Estimates, from a fitted model

Table. ML-estimated band gap [eV].
TiK2N2 (P-3m1, No. 164) | 2.05
Sn0.95Ge0.05Se | 0.85
LaBa2GaS5 | 3.20
ZnSr3SiO6 | 5.32
Bi2Sc3.84Yb0.16O9 | 3.12
Fe0.66Ga1.34O3 | 2.63
PtGa2Br8 | 2.50
Ni2Ag6Rh4S11 | 0.61
VCoSe4 | 0.44
Fe0.27Sb1.73O4 | 2.49
KScS2O6 | 5.55
Ag2Sn(AsS3)2 | 1.80
CaH8Br2O4 | 5.76
Rb2AlGaTe4 | 1.90
Sr2Hf0.96Zr0.04O4 | 5.44
Si0.97Sn0.03 | 1.01
In6Zn3S10I | 2.27
Sr0.02Ba1.98MnB6O12 (R-3, No. 148) | 4.41
Tl2Sn(BiO3)2 (P-3) | 2.39
MnTlAs3Se6 | 1.17
MgS4TiTl2 | 1.78
Ge0.0022Pb0.9978S (Fm-3m) | 0.39
Ga2Se9V4 | 0.47
La0.99Pr0.01I3 | 3.27
NiNa2Ge3S8 | 2.21
InAs0.91P0.09 | 0.45
InSbCdSe | 0.63
Mn0.08Ba1.92AgSi3 | 0.10
Cd0.2Ga0.85Sb0.8Te0.15 | 0.75
BaGdTe3Au | 1.28
Gd1.9Tb0.1Pb2O7 | 2.84
AlP0.94Sb0.06 | 2.16